formula; space group; system; functional; γ_surf [J m-2]
Os5SiTe2(100) surface; Pnma, no. 62; -; ML-r²SCAN+rVV10; 0.23
CaPdH2; Cmcm; (021) surface; ML-r²SCAN; 0.79
TiMn3Ga2Rh4(001) surface; Pnma, no. 62; -; ML-r²SCAN; 1.79
RbPH2(001) surface; C2/c, no. 15; -; ML-r²SCAN; 0.12